Machine-learning estimates, not calculations

At the ML-estimated r²SCAN+rVV10 level, SrSn (001) (Cmcm) with a NbC (100) (Fm-3m) overlayer shows a work of separation of 1.05 J m-2.
At the ML-estimated r²SCAN+rVV10 level, Th2N2Te (103) (I4/mmm) with an Au (111) (Fm-3m) overlayer (remark: this method failed a lab check: work of separation) shows a work of separation of 1.35 J m-2.
At the ML-estimated r²SCAN+rVV10 level, I4/mmm VNi3(001) on I-42m Zr3GeO8(001) (remark: this method failed a lab check: work of separation) shows a work of separation of 3.17 J m-2.
At the ML-estimated r²SCAN+rVV10 level, Si (110) (Fd-3m) with a SrBi2O4 (100) (C2/m) overlayer shows a work of separation of 0.62 J m-2.